Predictions of a model fitted to DFT for possibly hypothetical materials (not first-principles results)

| crystal | space group | system | functional | result |
|---|---|---|---|---|
| GaP (gallium(III) phosphide) | P6_3mc | (10-10) surface plane | an ML model of the study of adsorption in HSE06 (starting from r²SCAN's structures) | HSE06-calculated oxygen adsorption energy ΔE_O 0.98 eV |
| Mg2Au3 (11-23) | R-3m | - | ML-RPBE | RPBE adsorption energy of COOH -0.52 eV |